{"formula": "Cu₃CrTe₄(2 1 0) surface", "sg": "P-43m, No. 215", "xc": "ML-RPBE", "RPBE adsorption energy of H [eV]": 0.13}
{"formula": "Ca₂ScVO₆", "sg": "Fm-3m, No. 225", "xc": "ML-DFT (r2SCAN)", "remark": "without LO-TO splitting", "top zone-centre optical mode [1/cm]": 835}
{"formula": "La₂YCaAl₃Si₂(1 1 0) surface", "sg": "Amm2, No. 38", "xc": "ML-DFT (r2SCAN)", "electron work function [eV]": 3.21}
{"formula": "cadmium metaphosphate (CdP₂O₆)", "sg": "P-31m, No. 162", "case": "C on the P site", "xc": "an ML model of the study of a defect (r2SCAN+rVV10, against HSE06's band edges, with one trapped carrier's self-interaction removed)", "remark": "further charges may be stable", "defect formation energy at mid-gap under the most favorable growth conditions [eV]": 3.13}
{"formula": "Nb₄CuBi₂", "sg": "I4/mcm, No. 140", "xc": "ML-DFT (r2SCAN)", "bulk elastic modulus [GPa]": 114}
{"formula": "AlH₂P₃O₁₀", "sg": "P2₁/c, No. 14", "case": "phosphorus–aluminum anti-site defect pair, charge: 0", "xc": "ML-DFT (r2SCAN)", "ΔE for site exchange of a nearby atom pair [eV]": 3.47}
{"formula": "Ag(111) on Si-ended CoSi(111) (FeSi structure)", "xc": "ML-r2SCAN+rVV10", "remark": "this method failed a lab check", "work of separation (WoS) [J/m²]": 2.30}
{"formula": "Sb(0001) contact to single-layer WSSe (S side down)", "xc": "ML-r2SCAN+rVV10", "work of adhesion W_adh for rigid separation [J/m²]": 0.25}
{"formula": "glassy As–Sb–S (15 at.% As, 28 at.% Sb and 57 at.% S)", "xc": "ML-r2SCAN+rVV10", "remark": "a learned potential made the glass", "dens. [g/cm3]": 3.84}
{"formula": "BeTiCl₄", "sg": "Cmcm, No. 63", "xc": "ML-r2SCAN+U+rVV10", "hole mass [mₑ]": 11.0}
{"formula": "CrTa3(PO4)6", "sg": "P1", "xc": "ML-r2SCAN+U", "modulus of rigidity [GPa]": 44.5}
{"formula": "TaB2 on CdS(0001)", "xc": "ML-r2SCAN with HSE06 band edges", "remark": "this method failed a lab check", "electron Schottky barrier [eV]": -0.07}
{"formula": "Al₃Ga₃B₂S₃N₄O₃", "sg": "Pnma, No. 62", "xc": "ML-DFT (r2SCAN)", "high-frequency dielectric constant": 3.96}
{"formula": "largely disordered Ti₃Y–amorphous HfO₂ interface, with 4.5 O/nm² at the interface", "xc": "ML-DFT (r2SCAN)", "remark": "a learned potential made the glass", "work of adhesion Wad for rigid separation [J/m²]": 3.98}
{"formula": "hexagonal MoN(11-20) on a monoclinic BiNbO₄(11-1) substrate", "xc": "ML-r2SCAN+rVV10", "remark": "this method failed a lab check", "work of interfacial separation [J/m²]": 1.75}
{"formula": "glassy scandium tantalum titanium oxide (Ta/(Sc+Ta+Ti) = 0.19, Ti/(Sc+Ta+Ti) = 0.05)", "xc": "ML-DFT (r2SCAN)", "remark": "a learned potential made the glass", "energy of formation [eV/atom]": -3.29}
{"formula": "ordered Mg₀.₂₅Hg₀.₅Cd₀.₂₅Se(0 0 1) surface", "sg": "I-42m, No. 121", "xc": "ML-DFT (r2SCAN)", "E_surf [J/m²]": 0.22}
{"formula": "In₀.₆₈₇₅Ga₀.₃₁₂₅As₀.₁₂₅P₀.₈₇₅/AlₓGa₁₋ₓAs (x = 0.8125) interface grown on AlP(110)", "xc": "ML-HSE06 with spin–orbit coupling", "remark": "this method failed a lab check", "valence band offset Ev(In₀.₆₈₇₅Ga₀.₃₁₂₅As₀.₁₂₅P₀.₈₇₅) − Ev(Al₀.₈₁₂₅Ga₀.₁₈₇₅As) [eV]": 0.20}
{"formula": "TiC(100) contact to single-layer α-In₂Se₃ (octahedral In down)", "xc": "ML-r2SCAN+rVV10 with HSE06 band edges", "remark": "this method failed a lab check", "electron Schottky barrier [eV]": -0.37}
{"formula": "sodium metagermanate (Na₂GeO₃)", "sg": "Cmc2₁, No. 36", "case": "(1 3 0) slab", "xc": "ML-DFT (r2SCAN)", "E_surf [J/m²]": 0.73}
{"formula": "Sr₂PdZn₂", "sg": "C2/m, No. 12", "xc": "ML-hybrid DFT (HSE06)", "estimated energy band gap [eV]": 0.00}
{"formula": "Cu5Ni4Mo3O18", "sg": "C2/c", "case": "(110) surface", "xc": "ML-DFT (r2SCAN)", "ionization potential (IP) [eV]": 6.21}
{"formula": "K₂Ag₂HfTe₄", "sg": "C222, No. 21", "xc": "ML-hybrid DFT (HSE06)", "estimated energy band gap [eV]": 2.05}
{"formula": "CaEuH₃I", "sg": "P-3m1, No. 164", "xc": "ML-hybrid DFT (HSE06)", "estimated energy band gap [eV]": 1.82}